Surrogate-model predictions

We ran surrogate HSE06 hybrid DFT on carbon substituting for oxygen paired with tungsten substituting for hafnium in polar orthorhombic HfO2 (Pca21) and found that its binding energy (positive if they attract) (C_O(-2) + W_Hf(0) → C_O–W_Hf(-2)) is 0.78 eV.